{"compound": "RbNaMg3O4", "space_group": "Cm", "method": "ML-r²SCAN, quasi-harmonic to first order", "mean linear thermal expansion coefficient at 300 K from r2SCAN [ppm/K]": 13.0}
{"compound": "ZrTiCrAs3P", "space_group": "C2/m, no. 12", "method": "ML-r²SCAN, quasi-harmonic to first order", "mean linear thermal expansion coefficient at 300 K from r2SCAN [ppm/K]": 11.1}
{"compound": "Sr3Ni2As4", "space_group": "C2/m, no. 12", "method": "ML-r²SCAN, quasi-harmonic to first order", "mean linear thermal expansion coefficient at 300 K from r2SCAN [ppm/K]": 14.5}
{"compound": "Sr2Pt3ZnSb4", "space_group": "P-4m2, no. 115", "method": "ML-r²SCAN, quasi-harmonic to first order", "mean linear thermal expansion coefficient at 300 K from r2SCAN [ppm/K]": 14.4}
{"compound": "Sr3GdRhO6", "space_group": "R-3c, no. 167", "method": "ML-r²SCAN+U", "average linear thermal expansivity at T = 300 K [ppm/K]": 11.2}
{"compound": "KAlSe2", "space_group": "I4/mcm, no. 140", "method": "ML-r²SCAN, quasi-harmonic to first order", "mean linear thermal expansion coefficient at 300 K from r2SCAN [ppm/K]": 25.8}
{"compound": "Co7Cu2", "space_group": "Cmcm", "method": "ML-r²SCAN, quasi-harmonic to first order", "mean linear thermal expansion coefficient at 300 K from r2SCAN [ppm/K]": 12.7}
{"compound": "MgZn4Cd3Se8", "space_group": "Cc, no. 9", "method": "ML-DFT-r2SCAN", "average linear thermal expansivity at T = 300 K [ppm/K]": 6.5}
{"compound": "MgAl2Si3O10", "space_group": "Amm2, no. 38", "method": "ML-DFT-r2SCAN", "average linear thermal expansivity at T = 300 K [ppm/K]": 1.6}
{"compound": "Mg2TiNiGe2O8", "space_group": "P1, no. 1", "method": "ML-DFT-r2SCAN", "average linear thermal expansivity at T = 300 K [ppm/K]": 6.7}
{"compound": "RbSr2BF8", "space_group": "I4/mmm, no. 139", "method": "ML-r²SCAN, quasi-harmonic to first order", "mean linear thermal expansion coefficient at 300 K from r2SCAN [ppm/K]": 21.7}
{"compound": "Zn2FeSn2O8", "space_group": "Cm", "method": "ML-r²SCAN, quasi-harmonic to first order", "mean linear thermal expansion coefficient at 300 K from r2SCAN [ppm/K]": 6.5}
{"compound": "TiNbC2", "space_group": "R-3m", "method": "ML-r²SCAN, quasi-harmonic to first order", "mean linear thermal expansion coefficient at 300 K from r2SCAN [ppm/K]": 6.2}
{"compound": "V2Rh", "space_group": "P42/mnm", "method": "ML-r²SCAN, quasi-harmonic to first order", "mean linear thermal expansion coefficient at 300 K from r2SCAN [ppm/K]": 7.4}
{"compound": "Rb3AgLi2Fe2F12", "space_group": "R3m, no. 160", "method": "ML-r²SCAN, quasi-harmonic to first order", "mean linear thermal expansion coefficient at 300 K from r2SCAN [ppm/K]": 34.0}
{"compound": "Ca2HfO4", "space_group": "Pbca, no. 61", "method": "ML-r²SCAN, quasi-harmonic to first order", "mean linear thermal expansion coefficient at 300 K from r2SCAN [ppm/K]": 7.7}